Surrogate-model predictions

Compound  Space group  System  Theory  Remark  (-/3-) transition level below the conduction band [eV]
monoclinic hafnium dioxide  P21/c, No. 14  Al_Hf-O_i  estimated hybrid DFT (HSE06)  shallow levels aren't counted  2.91